Learned estimates of DFT results for real and hypothetical materials (not calculations)

crystal; symmetry; theory; elastic stiffness constant C33 [GPa]
orthorhombic Ti3WN6; Cmc2_1; ML-r2SCAN meta-GGA; 405